{"formula": "fcc Al", "case": "dilute-limit Mn incorporation", "xc": "ML-r2SCAN", "solution energy E_sol (elemental solute reference) [eV]": -0.61}
{"formula": "a-Ge₁₂Si₁₀As₇Te₇₁", "xc": "ML-r2SCAN with HSE06's shift", "remark": "a learned potential made the glass; this method failed a lab check", "predicted Tauc-plot optical bandgap [eV]": 0.71}